Q: What does ML-DFT (r2SCAN) give for Er2Pt2Ga in Immm?
A: The unscreened plasma frequency is 4.39 eV.

Q: What does ML-DFT (r2SCAN) give for Au7Zn4Hf8Sr2Ba8 in I4/m?
A: The unscreened plasma frequency is 1.76 eV.

Q: What does ML-DFT (r2SCAN) give for NiGa2Ta2N5 in Im-3m?
A: The unscreened plasma frequency is 3.71 eV.

Task: estimate the ML-DFT (r2SCAN) result for AlAuNiPd in P4mm.
Answer: unscreened plasma frequency 6.06 eV

Q: What does ML-DFT (r2SCAN) give for AlAu2Cu6 in C2/m?
A: The unscreened plasma frequency is 7.23 eV.

Q: What does ML-DFT (r2SCAN) give for CuRh9W2 in P4/mmm?
A: The unscreened plasma frequency is 4.90 eV.

Q: What does ML-DFT (r2SCAN) give for Au2AgCa3 in P4/mmm?
A: The unscreened plasma frequency is 6.22 eV.

Q: What does ML-r²SCAN+rVV10 give for LaTiN2 in P4/nmm?
A: The unscreened plasma frequency is 3.63 eV.

Q: What does ML-r²SCAN+rVV10 give for Cd2In3 in C2/c?
A: The unscreened plasma frequency is 7.13 eV.

Q: What does ML-DFT (r2SCAN) give for AuPt4Ce in F-43m?
A: The unscreened plasma frequency is 3.41 eV.

Task: estimate the ML-DFT (r2SCAN) result for AgCaCu in C2/m.
Answer: unscreened plasma frequency 5.19 eV

Q: What does ML-DFT (r2SCAN) give for SrPdGa2Ge in Imm2?
A: The unscreened plasma frequency is 4.90 eV.

Q: What does ML-DFT (r2SCAN) give for MgMnNbAl2RuRh in Pmm2?
A: The unscreened plasma frequency is 2.26 eV.

Q: What does ML-DFT (r2SCAN) give for ZnAg4Pd5 in P4/mmm?
A: The unscreened plasma frequency is 6.13 eV.

Q: What does ML-DFT (r2SCAN) give for Pb3Rh11Ir4Cr2 in P-3m1?
A: The unscreened plasma frequency is 3.50 eV.

Task: estimate the ML-DFT (r2SCAN) result for Hg2Pt3Ni2 in Cmmm.
Answer: unscreened plasma frequency 5.10 eV

Q: What does ML-DFT (r2SCAN) give for Al2Sc2Ba in Cmcm?
A: The unscreened plasma frequency is 2.23 eV.

Q: What does ML-DFT (r2SCAN) give for HfTaMn in I4mm?
A: The unscreened plasma frequency is 4.76 eV.

Task: estimate the ML-DFT (r2SCAN) result for ThCe2B6C3 in R-3m.
Answer: unscreened plasma frequency 2.15 eV

Task: estimate the ML-DFT (r2SCAN) result for InAu6Mg5 in Immm.
Answer: unscreened plasma frequency 7.33 eV

Q: What does ML-DFT (r2SCAN) give for SnInAu2Li4 in P-4m2?
A: The unscreened plasma frequency is 6.67 eV.

Task: estimate the ML-DFT (r2SCAN) result for TbTeC2 in Amm2.
Answer: unscreened plasma frequency 4.26 eV

Task: estimate the ML-r²SCAN+rVV10 result for Pr2GeS in Pm.
Answer: unscreened plasma frequency 2.13 eV

Q: What does ML-DFT (r2SCAN) give for AgPt4Tb in F-43m?
A: The unscreened plasma frequency is 4.75 eV.

Q: What does ML-DFT (r2SCAN) give for NbSe in Pnma?
A: The unscreened plasma frequency is 3.32 eV.

Q: What does ML-DFT (r2SCAN) give for Pd5LiP in P4/mmm?
A: The unscreened plasma frequency is 4.75 eV.

Q: What does ML-DFT (r2SCAN) give for Dy2Cu2GeTe3W17 in P-31m?
A: The unscreened plasma frequency is 3.02 eV.

Q: What does ML-DFT (r2SCAN) give for NiAlTi in Fdd2?
A: The unscreened plasma frequency is 1.94 eV.

Q: What does ML-DFT (r2SCAN) give for Ca2BN in Cmcm?
A: The unscreened plasma frequency is 2.59 eV.

Q: What does ML-DFT (r2SCAN) give for Np2NaF8 in P-1?
A: The unscreened plasma frequency is 0.34 eV.

Q: What does ML-DFT (r2SCAN) give for Ga6ZnNi4Ge2 in R-3m?
A: The unscreened plasma frequency is 5.72 eV.

Task: estimate the ML-DFT (r2SCAN) result for Cu21MnCaGe4 in P-6m2.
Answer: unscreened plasma frequency 3.88 eV